Surrogate-model predictions

{"compound": "wurtzite BeO", "system": "one B atom in place of a host Be atom with the Mg_Be substitutional defect as its nearest neighbour", "method": "ML-estimated HSE06", "remark": "shallow levels aren't counted", "transition level above valence band (+1/-1) [eV]": 7.13}